Neural-network predictions (not calculations).

* Sr₂TiO₄(001)/MgF₂(100): ML-r²SCAN+rVV10 with HSE06 band edges valence band offset E_v(Sr₂TiO₄) − E_v(MgF₂) 5.12 eV
* TaCrNiB2 (Imm2): ML-r²SCAN, from the Fermi surface average Drude plasma frequency 3.03 eV
* tetragonal CaSi(SO₄)F₄ (I4̄, No. 82): ML-HSE06 E_f -2.73 eV atom⁻¹
* CaPdBi (Pnma): ML-r²SCAN, quasi-harmonic to first order average linear CTE at 300 K (r2SCAN) 16.8 ppm/°C
* trigonal magnesium manganese nitride MgMn₂N₂ (P3̄m1, No. 164): ML-r²SCAN bulk modulus K 127 GPa
* monoclinic CuInSn₂SiN₄ (P2₁, No. 4): ML-HSE06 predicted energy gap 1.41 eV
* MgRhBi (Pnma): ML-r²SCAN+rVV10 E_f -0.32 eV atom⁻¹
* Au in Cu at 900 K: ML-r²SCAN grain boundary segregation free energy -0.32 eV
* monoclinic H(NO₃)₂ (P2₁/c, No. 14): ML-r²SCAN+rVV10 elastic shear modulus 7.6 GPa
* orthorhombic actinium molybdenum oxide Ac₂MoO₆ (Pmn2₁, No. 31): ML-r²SCAN, quasi-harmonic to first order average linear CTE at 300 K (r2SCAN) 8.9 ppm/°C
* monoclinic potassium cerium actinium selenide K₃CeAc₂Se₆ (C2/m, No. 12): ML-r²SCAN+rVV10 m_h 47 m0
* R-3c LaAlO3(01-12) on Pnnm CaCl2(100): ML-r²SCAN+rVV10 with HSE06 band edges valence band offset E_v(LaAlO₃) − E_v(CaCl₂) 1.34 eV
* hexagonal Rb₃S₂F (P6₃/m, No. 176): ML-HSE06 predicted energy gap 2.90 eV
* orthorhombic Ru-Co-Al compound Ru₂CoAl(112) surface (Immm, No. 71): ML-r²SCAN E_ad of C using r²SCAN 1.47 eV
* TiWN2 (Pmmn): ML-r²SCAN bulk modulus K 356 GPa
* LaGa3Mo7 (P6/mmm): ML-r²SCAN orientation-averaged linear expansion coefficient α(300 K) 7.3 ppm/°C